Formula, Method, Remark, Predicted Tauc optical gap [eV]
amorphous La49W29Mo22 oxynitride with 14% N, ML-r²SCAN with HSE06's shift, a learned potential made the glass; this method failed a lab check, 3.83
glassy Ca-In-Ta-W-O (cation ratio Ca:In:Ta:W = 82:11:4:3), ML-r²SCAN with HSE06's shift, a learned potential made the glass; this method failed a lab check, 4.09
glassy germanium silicon phosphorus lithium oxide (Ge0.49Si0.26P0.21Li0.04O2.045), ML-r²SCAN with HSE06's shift, a learned potential made the glass; this method failed a lab check, 5.32
amorphous Al75B15Mn10 oxide, ML-r²SCAN with HSE06's shift, a learned potential made the glass; this method failed a lab check, 4.15